ML estimates for known or invented materials:

Calculations on glassy silicon tantalum oxynitride (Ta/(Si+Ta) = 0.35, N/(N+O) = 0.22) with an ML model of a learned potential yield a specific mass of 4.3 g/cm3.

With ML-HSE06 hybrid DFT, we obtain for Co2SbAs3 (Pm, monoclinic) a predicted bandgap energy of 0.0 eV.